{"formula": "Mg3WO6", "sg": "C2/c, no. 15", "case": "(010) surface", "xc": "ML-DFT (r2SCAN)", "VBM depth below vacuum [eV]": 6.51}
{"formula": "Zr3BN5", "sg": "P2_1/c, no. 14", "case": "(011) surface", "xc": "ML-DFT (r2SCAN)", "VBM depth below vacuum [eV]": 5.19}
{"formula": "SrNd2Co2ThO8", "sg": "P4/mmm, no. 123", "case": "(102) surface", "xc": "ML-DFT (r2SCAN)", "remark": "4f levels left out", "VBM depth below vacuum [eV]": 4.01}
{"formula": "BaGeN2", "sg": "Cmce, no. 64", "case": "(010) surface", "xc": "ML-DFT (r2SCAN)", "VBM depth below vacuum [eV]": 1.97}
{"formula": "CsRhGeSeO3", "sg": "R-3", "case": "(0001) surface", "xc": "ML-DFT (r2SCAN)", "VBM depth below vacuum [eV]": 2.79}
{"formula": "C9H14N4O4", "sg": "P21", "case": "(10-1) surface", "xc": "ML-r²SCAN+rVV10", "VBM depth below vacuum [eV]": 5.60}
{"formula": "titanium dioxide", "sg": "P6_3/mmc, no. 194", "case": "(0001) surface", "xc": "ML-r²SCAN+D4", "VBM depth below vacuum [eV]": 8.71}
{"formula": "HgTi2S5", "sg": "P-1", "case": "(221) surface", "xc": "ML-DFT (r2SCAN)", "VBM depth below vacuum [eV]": 6.23}
{"formula": "Na3BeAlGe2O8", "sg": "P21212", "case": "(011) surface", "xc": "ML-DFT (r2SCAN)", "VBM depth below vacuum [eV]": 5.78}
{"formula": "In2SiSe", "sg": "Pna21", "case": "(011) surface", "xc": "ML-DFT (r2SCAN)", "VBM depth below vacuum [eV]": 5.01}
{"formula": "HgIn4Al2As4Se4", "sg": "I-4m2", "case": "(110) surface", "xc": "ML-r²SCAN+rVV10", "VBM depth below vacuum [eV]": 5.54}
{"formula": "SiSeS", "sg": "I212121", "case": "(101) surface", "xc": "ML-r²SCAN+rVV10", "VBM depth below vacuum [eV]": 6.01}
{"formula": "strontium bromate", "sg": "Fdd2, no. 43", "case": "(010) surface", "xc": "ML-DFT (r2SCAN)", "VBM depth below vacuum [eV]": 7.48}
{"formula": "TbAsS3", "sg": "Pbcn, no. 60", "case": "(010) surface", "xc": "ML-r²SCAN+rVV10", "remark": "4f levels left out", "VBM depth below vacuum [eV]": 5.86}
{"formula": "indium borate", "sg": "P6_3/m, no. 176", "case": "(21-30) surface", "xc": "ML-DFT (r2SCAN)", "VBM depth below vacuum [eV]": 6.88}
{"formula": "AlSi3N", "sg": "Cc, no. 9", "case": "(021) surface", "xc": "ML-DFT (r2SCAN)", "VBM depth below vacuum [eV]": 4.86}